Estimates, from a fitted model

For each compound: ML-estimated formation enthalpy [eV/atom]; ML-estimated thermal conductivity λ [W/(cm K)]; ML-estimated volume per atom [Å³]; ML-estimated Debye temperature [kelvin]
RbAl₅O₈ (P4₃32, cubic): -3.3, 0.0460, 12.18, 595
HReO₄: -1.4, 0.0261, 13.43, 215
Ge₄N₅: -0.22, 0.484, 12.00, 620
CdNi₂: -0.02, 0.347, 13.46, 299
Rb₃Fe₂OF₇: -2.7, 0.0179, 16.05, 288
Sc₂Ti₄O₁₁: -3.5, 0.0443, 11.49, 645
NiPdF6: -1.7, 0.0388, 11.83, 350
BrSi: -0.57, 0.0274, 28.4, 186
DyEr₃Cl₁₂: -2.6, 0.0116, 29.3, 186
SmO₂: -3.3, 0.0498, 13.38, 418
Ni₃Rh: -0.02, 0.86, 11.71, 428
MgCo₂Sn: -0.14, 0.56, 14.29, 416
GdIO (R3̄m, rhombohedral): -3.0, 0.0268, 24.4, 201
SrIn: -0.50, 0.174, 33.9, 189
KFeTe₂O₆ (Pnma, orthorhombic): -1.5, 0.0181, 15.51, 287
Nd₁₂Ti₁₀O₂₁: -3.0, 0.0320, 13.93, 404
Yb₃Mg₂: -0.13, 0.214, 32.6, 165
LaMgSbO₅: -2.8, 0.0327, 12.76, 476
Nb₈Cd: 0.01, 0.179, 18.29, 253
DyCoGa₅: -0.45, 0.372, 17.19, 371
PrNbO₄: -3.4, 0.0275, 13.57, 391
Ag5Sn2F13: -1.9, 0.0105, 14.57, 196
Cu₃GeSe₄: -0.28, 0.051, 21.2, 255
GdYO₃: -3.9, 0.0288, 14.51, 438